About these data: all values are estimated by a machine-learned model of the named method and are neither calculated nor measured. Some random noise has been added.

The E_bind for neutral defects (energy cost of separating the pair) obtained with ML-predicted DFT-HSE06 for the (Be_Si + N_Ge) complex in zinc blende Si0.5Ge0.5 (ordered alloy phase) is 1.83 eV.
The value we adopt for the ML-predicted DFT-HSE06 pair binding energy (neutral pair from neutral constituents, energy cost of separating the pair) of a pair made of the Mo interstitial and a substitutional Ag impurity in diamond cubic silicon (Fd-3m) is 1.7 eV.
For the sequential binding energy (energy with which the preformed neutral cluster holds one further neutral interstitial) for a vacant site bordered by one As in substitutional positions in diamond cubic Si (Fd-3m) with an extra hafnium atom between lattice sites attached, the ML-predicted DFT-HSE06 value is about 3.3 eV.
Note on the BiN2V complex in α-Ge (remark: all defects neutral): total cluster binding energy with ML-predicted DFT-HSE06 is 5.3 eV.
In the ML-predicted DFT-HSE06 description of the vacancy-centred In3ZnV cluster in diamond-cubic germanium, the total complex binding energy (summed formation energies of the neutral constituents minus that of the neutral cluster) is 4.4 eV.
We report the ML-predicted DFT-HSE06 complex binding energy (neutral pair from neutral constituents, > 0 is attractive) for a Be_Ge-Hfᵢ pair in diamond-cubic germanium (Fd3̄m, No. 227) as about 1.87 eV.
In this work, the total complex binding energy (summed formation energies of the neutral constituents minus that of the neutral cluster) for the Se3V complex in diamond cubic elemental silicon (Fd3̄m, no. 227) at the ML-predicted DFT-HSE06 level is about 7.4 eV.
If you need the pairing energy (> 0 is attractive) for neutral defects for Hf on Ge's site next to Sr on Si's site in zinc-blende SiGe (F-43m, an ordered alloy), ML-predicted DFT-HSE06 gives 2.4 eV.
ML-predicted DFT-HSE06 | a defect pair of the hafnium interstitial and substitutional rhenium in Si | pair binding energy for neutral defects (positive means attraction) | 1.7 eV
According to ML-predicted DFT-HSE06, the binding energy (positive if they attract) (between neutral defects) for a vacancy of Si next to Zn on Si's site in zinc-blende SiGe (F-43m, an ordered alloy) equals about 1.3 eV.
At the ML-predicted DFT-HSE06 level, the binding energy of the complex (energy released on pairing) for neutral defects for interstitial N complexed with interstitial Zr (N_{i}–Zr_{i}) in diamond cubic silicon (Fd-3m) is 2.7 eV.
For the Sb_Ge-Ru_Ge associate in diamond-cubic germanium (Fd-3m), the binding energy of the complex for neutral pair from neutral constituents (positive means attraction) at the ML-predicted DFT-HSE06 level of theory is 1.10 eV.
ML-predicted DFT-HSE06 | Ca on Si's site next to interstitial H in diamond cubic Si (Fd-3m) | E_bind (energy released on pairing) for neutral pair from neutral constituents | 2.2 eV
For a Mg–Ga defect pair (Mg_Si–Ga_Si) in zinc-blende SiGe (F-43m, an ordered alloy), the association energy (neutral defects, isolated defects minus complex) at the ML-predicted DFT-HSE06 level of theory is about 0.4 eV.
For the defect in diamond-cubic Ge made by adding sulfur at an interstitial site to a vacancy decorated with one Si on adjacent substitutional sites, ML-predicted DFT-HSE06 gives the incremental binding energy (separate cluster and interstitial minus the combined complex, all neutral) as about 3.8 eV.
The value we adopt for the ML-predicted DFT-HSE06 trapping energy (energy released when the neutral cluster binds one more neutral interstitial) of the oxygen interstitial attached to a vacant site bordered by three C in substitutional positions in Si-I is about 1.1 eV.
Modelling the vacancy-centred Ga3AlV cluster in diamond cubic silicon (Fd-3m) with ML-predicted DFT-HSE06, one finds that the total association energy (energy released when the vacancy and all dopants come together, all species neutral) is 4.7 eV.
